# Machine-learning estimates for materials that may not exist (not first-principles results)

Calculations on Ag7 Mn1 Pd2 in P4/mmm, tetragonal with ML-r²SCAN yield a rms Fermi velocity of 8.8 ×10⁵ m/s.
With ML-r²SCAN, we obtain for Si1 Ta1 in Cmcm, orthorhombic a mean sound speed of 3.37 km/s.